Estimates for ideal, clean interfaces

Crystal  Method  Remark  Work of separation [J/m^2]
Ru(0001) coating on matlockite-type LaOCl(001)  estimated r2SCAN+rVV10  this method failed a lab check: a work of adhesion's change between two substrates  0.86
Rh(001) coating on Mo-terminated rhombohedral MoB2-type MoB2(0001)  estimated r2SCAN+rVV10  this method has passed no lab check, and failed one on pairs that react  6.06
tetragonal Pd4Se(110)/C15 YPt2(100) interface  estimated r2SCAN+rVV10  -  4.22
Fm-3m NbC(100) on Pnma MgB4(101)  estimated r2SCAN+rVV10  this method failed a lab check: work of separation  2.19
I4/mmm Y2BiO2(101) on Fm-3m Au(111)  estimated r2SCAN+rVV10  -  1.28
tetragonal MoO2(100)/cubic Ge(100) interface  estimated r2SCAN+rVV10  this method failed a lab check: work of separation  1.17
F-43m HfPdSn(100) on Fm-3m SnTe(100)  estimated r2SCAN+rVV10  -  1.85
rhombohedral Bi2Te3(0001)/monoclinic NiPS3(001) interface  estimated r2SCAN+rVV10  -  0.26